According to ML-RPBE, the (112) facet of lithium palladium arsenide LiPd6As (I4/mmm, tetragonal) has a hydrogen adsorption energy calculated with the RPBE functional of -0.47 eV. At the ML model of the study of adsorption in HSE06 (starting from r²SCAN's structures) level, the (100) facet of zirconium hydride Zr5H8 (I4/m, tetragonal) shows a ΔE_Cl* (HSE06) of -2.53 eV. According to ML-RPBE, the (0001) facet of Cr-Rh compound CrRh3 (P63/mmc, hexagonal) has a CO adsorption energy (RPBE) of -1.71 eV. At the ML model of the study of adsorption in HSE06+D4 (starting from r²SCAN's structures) level, the (10-10) facet of Te (P3121, trigonal) shows an E_ads(H) from HSE06+D4 of 0.67 eV. At the ML model of the study of adsorption in HSE06 (starting from r²SCAN's structures) level, the (11-20) facet of Y2TiO2N2 (R3m, rhombohedral) shows a ΔE_H* (HSE06) of -0.48 eV. According to ML-RPBE, the (100) facet of Ti-Pt-Be compound Ti8Pt5Be11 (Pmm2, orthorhombic) has a carbon adsorption energy calculated with the RPBE functional of 0.93 eV. At the ML-RPBE level, the (001) facet of hafnium tantalum nitride HfTa2N (P4/nmm, tetragonal) shows a chlorine adsorption energy calculated with the RPBE functional of -1.54 eV. According to an ML model of the study of adsorption in HSE06+D4 (starting from r²SCAN's structures), the (001) surface of Ni2GeO4 (Cmmm) has an energy of adsorption of H2O from the D4-corrected HSE06 hybrid functional of -1.05 eV. According to an ML model of the study of adsorption in HSE06 (starting from r²SCAN's structures), the (001) facet of yttrium titanium silicide YTiSi (P4/nmm, tetragonal) has an E_ads of OH (HSE06) of -1.54 eV. At the ML-RPBE level, the (111) facet of Pr-Os-Cu compound PrOs2Cu2 (Fddd, orthorhombic) shows a carbon adsorption energy calculated with the RPBE functional of 1.63 eV. At the ML-DFT-r2SCAN level, the (114) facet of mercury palladium platinum sulfide HgPdPt2S4 (P42/mmc, tetragonal) shows an E_ads(N) from r2SCAN of 1.37 eV. At the ML-DFT-r2SCAN level, the (001) surface of ZnHf2 (I4/mmm) shows an E_ads(C) from r2SCAN of -0.17 eV.